## Be2CuSn2H3Se6S2 (P-1)
ML-r2SCAN results
high-frequency dielectric constant: 7.35

## Ba3BP6Pb3N15 (P1)
ML-r2SCAN results
ε∞ (r2SCAN): 5.22

## calcium chromite (Pnma)
ML-HSE06 results
high-frequency dielectric constant: 4.59

## CaYInTe3 (P3m1)
ML-r2SCAN results
ε∞ (r2SCAN): 9.0

## BaFe2CoF12 (P-4m2)
ML-HSE06 results
high-frequency dielectric constant: 2.63

## Al2InGaN4 (P-1)
ML-r2SCAN results
ε∞ (r2SCAN): 5.04

## CsFr2MnF5 (P4/mbm)
ML-HSE06 results
high-frequency dielectric constant: 2.38

## Rb4ZnCdTe2Se2 (Ibam)
ML-HSE06 results
high-frequency dielectric constant: 4.29

## AgRhS2 (P21/m)
ML-r²SCAN and HSE06 results
high-frequency dielectric constant: 10.0

## K3Pa3Zn2Ni3S11 (Cmcm)
ML-r2SCAN results
high-frequency dielectric constant: 8.3

## Ba2MgZr2Se5O2 (P2/m)
ML-r2SCAN results
ε∞ (r2SCAN): 6.68

## Cu3VO6 (C2/c)
ML-HSE06 results
high-frequency dielectric constant: 5.68

## ErBi7Sb8S24 (Cm)
ML-r²SCAN and r²SCAN+rVV10 results
high-frequency dielectric constant: 11.2

## GeN (P63/mmc)
ML-r2SCAN results
ε∞ (r2SCAN): 6.41

## CuPO3 (P21/c)
ML-HSE06 results
high-frequency dielectric constant: 2.76

## Fr4RuO4 (I4/m)
ML-r2SCAN results
ε∞ (r2SCAN): 4.33